Estimates, from a fitted model

# ML-estimated thermal conductivity [W/(m K)]; ML-estimated characteristic Debye temperature [K]
GaAgP8S22 | 1.80, 215
LaMo3 | 20.0, 281
InSnTe3 | 0.56, 150
Cd0.68Mn0.32Te | 1.62, 158
AlCoGe | 25.9, 451
Cs5Fe2F11 | 1.20, 208
tetragonal SrLi2S2 (#139) | 5.1, 408
EuZn2Bi2 | 2.30, 168
YPdGa | 14.5, 248
V2GeTe3O13 | 1.66, 354
K3Zn2PtO6 | 1.86, 331
Ti2Cu3F14 | 1.98, 335
LaAl2GaO6 | 3.49, 539
SbAsS3 | 1.04, 204
Cs5Co2S5 | 0.75, 151
Ho1.99Ni0.01O3 | 8.5, 391
NiP4 | 12.0, 521
Co0.98Nd0.02BO3 | 15.5, 709
CaNb2Bi2O9 | 1.30, 368
RbTl5Te3 | 0.392, 102
cubic YAlPt (#216) | 17.4, 240
Cu3NbS1.6Se2.4 | 2.69, 261
Yb1.6Nd0.4O3 | 3.48, 392
orthorhombic BaAg2Se2 (#62) | 0.57, 183
rhombohedral Al2GeO6Sr (#146) | 3.48, 566
Ca3Pr4O9 | 1.77, 395
Sc0.8Al0.2Br0.86O0.13 | 1.01, 256
lithium aluminum disulfide | 10.4, 420
Mg0.85Ca0.15SiN2 | 9.5, 831
SrSc2Ge6Te7Se3 | 0.72, 218
Sm3Ge2ClO8 | 2.29, 383
cubic Ge3Ir (#204) | 8.2, 278